Estimates, from a fitted model

Columns: ML-estimated refractive index; ML-estimated Debye temperature [kelvins]
Cu0.03SeMo0.97S: 3.98 288
Rh2S4Sr (Pnma): 3.58 327
Zn3V4H20C4N2O12: 1.71 393
Ca₂La₂O₂S₃: 2.24 307
ReNO₄F₄: 1.61 194
AlF₁₅S₃Te₃: 1.64 187
P₂PbW₂O₁₂: 2.00 354
Ti₀.₉₈₁Al₀.₀₁₉O₂: 2.57 742